{"compound": "a-ZrO2/Al3C interface", "method": "ML-r2SCAN", "remark": "a learned potential made the glass; this method failed a lab check", "effective work function [eV]": 3.6}
{"compound": "monoclinic RaYF5", "space_group": "#15", "system": "F/Y site exchange, charge: 0", "method": "ML-r2SCAN", "energy to exchange two nearby atoms [eV]": 6.0}
{"compound": "orthorhombic Ca2ZnSb2", "space_group": "#72", "method": "ML-r2SCAN+rVV10", "hole mass [m_e]": 0.4}
{"compound": "monoclinic C4H12N6NiS2", "space_group": "#14", "system": "(10-1) face, from the bulk band edges", "method": "ML-HSE06", "ionization potential [eV]": 5.8}
{"compound": "orthorhombic CdBr2 (cadmium(II) bromide)", "space_group": "#62", "system": "(112) face, from the bulk band edges", "method": "ML-HSE06", "ionization potential [eV]": 7.8}
{"compound": "ErH2 deposited on GaN(10-10)", "method": "ML-r2SCAN with HSE06 band edges", "remark": "this method failed a lab check; 4f levels left out", "electron barrier [eV]": 0.7}
{"compound": "a-HfO2/Ta3Zr interface, interfacial oxygen 2 nm⁻²", "method": "ML-r2SCAN", "remark": "a learned potential made the glass; this method failed a lab check", "effective work function [eV]": 3.7}
{"compound": "Pd(111)/Bi2Se3 monolayer contact", "method": "ML-r2SCAN+rVV10 with HSE06 band edges", "remark": "this method failed a lab check", "electron barrier [eV]": -0.5}
{"compound": "Zr3Tl2W4", "space_group": "Immm", "system": "neutral Tl vacancy, Tl-rich", "method": "ML-r2SCAN", "formation energy [eV]": 1.6}
{"compound": "monoclinic Tl2CaSn2S4", "space_group": "#12", "method": "ML-r2SCAN+rVV10", "estimated band gap [eV]": 0.6}
{"compound": "a-GeO2-TiO2-TeO2-Nb2O5 (molar ratio 50.5:29.9:16.5:3.1)", "method": "ML-r2SCAN+rVV10", "remark": "a learned potential made the glass", "density [g/cm³]": 4.2}
{"compound": "F-43m AlAs(110) on Fm-3m Na2Se(111), fit 2", "method": "ML-r2SCAN+rVV10 with HSE06 band edges", "valence offset (film less substrate) [eV]": -0.5}
{"compound": "rhombohedral CsRbPdH2", "space_group": "#160", "method": "ML-r2SCAN+rVV10", "hole mass [m_e]": 5}
{"compound": "triclinic Ti2Ga10Cu5Ni2Sn4", "space_group": "#1", "method": "ML-r2SCAN", "remark": "without LO-TO splitting", "highest zone-center phonon frequency [cm⁻¹]": 280}
{"compound": "monoclinic Y2MgHfS6", "space_group": "#14", "system": "(21-1) face", "method": "ML-r2SCAN+rVV10", "surface energy [J/m²]": 0.9}
{"compound": "rhombohedral Ga2PdIn", "space_group": "#160", "method": "ML-r2SCAN+rVV10", "plasma frequency [eV]": 7.0}